Crystal, Symmetry, Functional, Predicted electronic band gap [eV]
Sc2Pd4Ga3Sn, P-4m2, ML-r²SCAN, 0.00
Y10IrAl3, P63/mmc, ML-r²SCAN, 0.00
orthorhombic La₅PtGe₂, Pbam, ML-r²SCAN, 0.00
orthorhombic Cu₂Pt₃, Cmmm, ML-r²SCAN, 0.00